Machine-learning estimates, not calculations

According to ML-estimated HSE06, the Ni<sub>i</sub>–Ga<sub>Ti</sub> pair in rutile titanium dioxide in P4<sub>2</sub>/mnm has a binding energy for Fermi level at the host's own trapped hole's level (positive = bound) of 0.33 eV.